Approximate values from a learned model for real and hypothetical materials (not calculations)

- WNi4 contact to AlGaN2(0001): ML-r²SCAN with HSE06 band edges (remark: this method failed a lab check) Schottky barrier Φn 1.84 eV
- MgCdTe2 [No. 26], Tb_Mg defect: ML-r²SCAN+rVV10 with HSE06 band edges (remark: further charges may be stable; 4f levels left out) E(0/-1) - E_VBM 2.36 eV
- Gd2PI2 [P-3m1], (01-12) surface: ML-r²SCAN+rVV10 work function 3.62 eV
- amorphous Zn50Fe38In12 oxide: ML-r2SCAN meta-GGA (remark: a learned potential made the glass) static relative permittivity 14.2